# Approximate values from a learned model for materials that may not exist

[ML-r²SCAN+rVV10] a-Si0.815N0.185:H (35 at.% H, 2.288 g/cm3) (remark: a learned potential made the glass): elastic modulus = 98 GPa